Task: estimate the ML-r²SCAN result for rhombohedral ZnCu$_{3}$Li$_{2}$ (R$\bar{3}$m, No. 166).
Answer: elastic stiffness C12 58 GPa

Task: estimate the ML-r²SCAN result for MgAl2Sn2 (Ibam).
Answer: elastic stiffness C12 40 GPa

Task: estimate the ML-r²SCAN result for monoclinic Ni$_{5}$Si (C2/m, No. 12).
Answer: elastic stiffness C12 189 GPa

Q: What does ML-r²SCAN give for tetragonal MnZr$_{2}$P (I$\bar{4}$, No. 82)?
A: The elastic stiffness C12 is 77 GPa.

Q: What does ML-r²SCAN give for triclinic Bi$_{6}$MgO$_{20}$P$_{4}$ (P$\bar{1}$, No. 2)?
A: The elastic stiffness C12 is 37 GPa.

Task: estimate the ML-r²SCAN result for Hf2Ta4Ti2Nb3Sb3 (P1).
Answer: elastic stiffness C12 125 GPa

Task: estimate the ML-r2SCAN+rVV10 result for orthorhombic ZrMnSr$_{2}$S$_{5}$ (Cmc2$_{1}$, No. 36).
Answer: elastic stiffness C12 31 GPa

Task: estimate the ML-r²SCAN result for orthorhombic Eu$_{2}$SmLiO$_{4}$ (Pnma, No. 62).
Answer: elastic stiffness C12 65 GPa

Task: estimate the ML-r²SCAN result for Mo4As7P (F-43m).
Answer: elastic stiffness C12 92 GPa

Q: What does ML-r²SCAN give for trigonal W$_{3}$V$_{2}$Ti$_{2}$Sc$_{4}$C$_{6}$ (P3m1, No. 156)?
A: The elastic stiffness C12 is 108 GPa.

Q: What does ML-r²SCAN give for cubic LaBaB$_{12}$ (Fm$\bar{3}$m, No. 225)?
A: The elastic stiffness C12 is 22 GPa.

Task: estimate the ML-r2SCAN+U result for BiCoMn2O6 (P21/c).
Answer: elastic stiffness C12 114 GPa

Task: estimate the ML-r²SCAN result for trigonal AlBeNi$_{3}$Si (P3m1, No. 156).
Answer: elastic stiffness C12 143 GPa

Q: What does ML-r²SCAN give for hexagonal SbS (P$\bar{6}$2c, No. 190)?
A: The elastic stiffness C12 is 16 GPa.

Q: What does ML-r²SCAN give for tetragonal GaPt$_{6}$Mo (P4/mmm, No. 123)?
A: The elastic stiffness C12 is 209 GPa.

Task: estimate the ML-r²SCAN result for monoclinic EuNaSe$_{2}$O$_{8}$ (C2/c, No. 15).
Answer: elastic stiffness C12 28 GPa

Task: estimate the ML-r²SCAN result for tetragonal CoLaC (P4$_{2}$/mmc, No. 131).
Answer: elastic stiffness C12 48 GPa

Q: What does ML-r²SCAN give for cubic ThO (Fm$\bar{3}$m, No. 225)?
A: The elastic stiffness C12 is 83 GPa.

Task: estimate the ML-r2SCAN+rVV10 result for Sc6BiAu5 (C2/m).
Answer: elastic stiffness C12 78 GPa

Q: What does ML-r²SCAN give for orthorhombic Al$_{3}$U$_{4}$Si (Pmm2, No. 25)?
A: The elastic stiffness C12 is 56 GPa.

Task: estimate the ML-r²SCAN result for tetragonal MgRuNb$_{2}$ (P4/mmm, No. 123).
Answer: elastic stiffness C12 106 GPa

Task: estimate the ML-r2SCAN+rVV10 result for trigonal ordered Ba$_{6}$Na$_{0.5}$Li$_{0.5}$P$_{2}$ (P$\bar{3}$1m, No. 162).
Answer: elastic stiffness C12 7 GPa

Task: estimate the ML-r²SCAN result for tetragonal TiScP$_{2}$ (P4/mmm, No. 123).
Answer: elastic stiffness C12 72 GPa

Q: What does ML-r²SCAN give for Sc₄BZn₃ (No. 123)?
A: The elastic stiffness C12 is 55 GPa.

Task: estimate the ML-r²SCAN result for YIn8 (I4/mmm).
Answer: elastic stiffness C12 43 GPa

Q: What does ML-r²SCAN give for rhombohedral Rh$_{4}$Sc$_{3}$Lu (R$\bar{3}$m, No. 166)?
A: The elastic stiffness C12 is 110 GPa.

Q: What does ML-r2SCAN+rVV10 give for monoclinic Ga$_{3}$S$_{4}$ (C2/m, No. 12)?
A: The elastic stiffness C12 is 23 GPa.

Task: estimate the ML-r²SCAN result for tetragonal Al$_{5}$Sn$_{4}$Pt (P4/mmm, No. 123).
Answer: elastic stiffness C12 59 GPa

Q: What does ML-r2SCAN+rVV10 give for tetragonal Bi$_{2}$Zr$_{2}$Ba (I4/mmm, No. 139)?
A: The elastic stiffness C12 is 44 GPa.

Task: estimate the ML-r2SCAN+rVV10 result for triclinic C$_{14}$H$_{32}$N$_{2}$O$_{8}$As$_{2}$ (P$\bar{1}$, No. 2).
Answer: elastic stiffness C12 9 GPa

Q: What does ML-r²SCAN give for tetragonal Ni$_{2}$NaAs$_{2}$ (P4/nmm, No. 129)?
A: The elastic stiffness C12 is 49 GPa.

Q: What does ML-r²SCAN give for tetragonal Co$_{4}$Ta$_{4}$Si$_{7}$ (I4/mmm, No. 139)?
A: The elastic stiffness C12 is 151 GPa.